Predictions of a model fitted to DFT for possibly hypothetical materials.

Calculations on Al6Sb(01-12) [R-3m] contacted by face-centered cubic Pt(110) with ML-r²SCAN+rVV10 with HSE06 band edges (remark: this method failed a lab check) yield an n-SBH of 0.93 eV.

With ML-r²SCAN+rVV10 with HSE06 band edges, we obtain for orthorhombic Y3TaO7(110) contacted by Cu3Au-type NbIr3(111) (remark: this method failed a lab check) an n-SBH of 1.72 eV.